Note: every value here is a machine-learned estimate of the named method's result; none was calculated or measured. Some random noise has been added.

We report the ML-estimated r2SCAN dopant segregation energy for a-HfO₂ on Si(001) with one Sb atom in place of a host Si atom at the interface (remark: an idealized interface; a learned potential made the glass) as -0.2 eV.
The ML-estimated r2SCAN+rVV10 result for the relaxed film-substrate work of separation of a layer of Ir(111) on a substrate of CuAl2-structured Ni₂B(101) with 8.4 atoms of S per square nanometre sandwiched between them (remark: this method has passed no lab check, and failed one on pairs that react) is 1.7 J/m^2.
The predicted relaxed adhesion energy (work per area to split the interface, minimized over which surface keeps the impurity) for rutile-structured MgF₂(101) coated with Tl(0001), with Si impurities at 3.0e14 cm⁻² at the boundary (remark: not checked against measurements), using ML-estimated r2SCAN, is about 0.3 J/m^2.
We report the ML-estimated HSE06 pairing energy for neutral defects (positive = bound) for Br on O's site next to Fe on Al's site in theta-Al2O3 (C2/m) as about 1.76 eV.
Property: binding energy Eb for neutral defects (energy released on pairing); system: a defect pair of a bismuth substitutional on cerium and a carbon substitutional on oxygen in fluorite CeO2; ML-estimated HSE06 value: 2.1 eV.
For a single Ti interstitial at the plane of contact between Ru and Ge(110) (remark: an idealized interface), the ML-estimated r2SCAN segregation energy (energy change on moving the dopant from inside the semiconductor to its most stable interface site) is about -3.1 eV.
ML-estimated r2SCAN interface segregation energy (referenced to the dopant inside the semiconductor, negative if the best interface site attracts it) for an interstitial Zr atom at the Lu (hcp)/SiGe(110) interface (remark: an idealized interface): -2.3 eV.
When the RuAl(110)/β-YF3-structured YF₃(001) boundary decorated with O at 0.14 monolayer coverage (remark: this method failed a lab check: a work of adhesion's change between two substrates) is treated with ML-estimated r2SCAN+rVV10, the work of separation (relaxed, with the impurity staying on whichever surface gives the lower energy) is about 0.8 J/m^2.
The predicted interstitial detachment energy (cost of moving the added interstitial far from the cluster, all species neutral) for the complex formed when the Ta_i defect joins the vacancy-dopant cluster Sn4V in α-Ge, using ML-estimated HSE06, is about 2.3 eV.
As for palladium at an interstitial site adjacent to a scandium-on-germanium substitution in zinc-blende Si0.5Ge0.5 (F-43m, #216, ordered mixed crystal), the binding energy (positive if they attract) (between neutral defects) with ML-estimated HSE06 comes out at 2.84 eV.
For the Li–Cl complex (Li_{Ti}–Cl_{i}) in rutile (titanium dioxide), ML-estimated HSE06 gives the binding energy of the complex for neutral pair from neutral constituents (positive if bound) as about 3.4 eV.
